Estimates for ideal, clean interfaces

We ran ML-r2SCAN+rVV10 on the TaB(111) (Cmcm)/Zr2Si(101) (I4/mcm) interface and found that its work of separation is 3.96 J/m².

When the MnAl(001) (P4/mmm)/Ag(110) (Fm-3m) interface is calculated with ML-r2SCAN+rVV10, the work of separation is 2.71 J/m².

We ran ML-r2SCAN+rVV10 on the SmRh(100) (Pm-3m)/BaMoO3(100) (Pm-3m) interface and found that its work of separation is 3.08 J/m².

We ran ML-r2SCAN+rVV10 on R-3m MgCN2(01-12) on I4/mmm Ca4Bi2O(001) and found that its work of separation is 0.5 J/m².

When the YSi2(001) (I41/amd)/KZnF3(100) (Pm-3m) interface is calculated with ML-r2SCAN+rVV10 (remark: this method failed a lab check: work of separation), the work of separation is 0.79 J/m².

We ran ML-r2SCAN+rVV10 on Pm-3m ScPt(110) on Fm-3m Tl2PtCl6(110) (remark: this method failed a lab check: work of separation) and found that its work of separation is 1.73 J/m².

We ran ML-r2SCAN+rVV10 on the TaN(10-10) (P-62m)/TlCl(110) (Pm-3m) interface (remark: this method failed a lab check: work of separation) and found that its work of separation is 1.6 J/m².

We ran ML-r2SCAN+rVV10 on the V3S(100) (I-42m)/TaB(010) (Cmcm) interface and found that its work of separation is 5.23 J/m².